Estimates, from a fitted model

For each compound: ML-estimated energy gap [eV]; ML-estimated thermal conductivity κ [W/(m K)]; ML-estimated modulus of rigidity [GPa]
BaSb<sub>2</sub>V<sub>2</sub>O<sub>11</sub> is 2.38, 2.67, 35.4
In<sub>2</sub>Cu<sub>0.95</sub>Ag<sub>0.05</sub>S<sub>3.5</sub> is 1.43, 2.28, 23.6
GaAs<sub>0.86</sub>Bi<sub>0.14</sub> is 0.63, 6.4, 40.9
Cs<sub>8</sub>Fe<sub>2</sub>S<sub>3</sub>I<sub>18</sub>Cl<sub>8</sub> is 1.69, 0.478, 5.2
KLa<sub>0.03</sub>Ti<sub>0.97</sub>AsO<sub>5</sub> is 3.22, 2.17, 41.0
H<sub>6</sub>NiNa<sub>4</sub>S<sub>6</sub> (P2<sub>1</sub>/c, monoclinic) is 2.54, 1.85, 10.7
Er2Te2S2O5 is 2.86, 2.15, 26.5
RbCeCdSe3 is 2.32, 1.05, 13.2
Zn<sub>0.75</sub>Ga<sub>2</sub>Hg<sub>0.25</sub>TeSe<sub>3</sub> is 2.01, 1.53, 23.5
Cu2CdGe0.7Sn0.3Se4 (Pmn21) is 1.18, 1.60, 22.3
Cs<sub>2</sub>WCl<sub>5.52</sub>O<sub>0.48</sub> is 1.27, 0.65, 7.2
Ca3CoZrO6 is 2.89, 1.90, 70
CuBrCl is 1.84, 1.71, 7.7
AsGeRh is 0.66, 7.4, 80
Li<sub>2</sub>EuSiO<sub>4</sub> is 3.07, 3.55, 53
Nd<sub>2</sub>FeNiClO<sub>5</sub> is 1.83, 3.45, 49.6
CuBiCs<sub>2</sub>S<sub>6</sub> (P2<sub>1</sub>, monoclinic) is 1.22, 0.58, 11.2
La<sub>2</sub>Ba<sub>2</sub>GeO<sub>7</sub> is 4.82, 1.45, 45.1
K<sub>2</sub>Sc<sub>2</sub>SiSe<sub>4</sub>O<sub>14</sub> is 5.28, 1.72, 24.0
Ba<sub>3</sub>GdGaS<sub>6</sub> is 3.12, 0.84, 25.8
Cl6CrSr3 is 2.50, 1.04, 15.5
BaIn<sub>4</sub>SiS<sub>9</sub> is 2.73, 0.71, 20.2
RbBaPS<sub>4</sub> is 3.94, 0.95, 10.9
Ge<sub>0.1</sub>Sn<sub>1.9</sub>S<sub>3</sub> is 1.30, 1.13, 16.8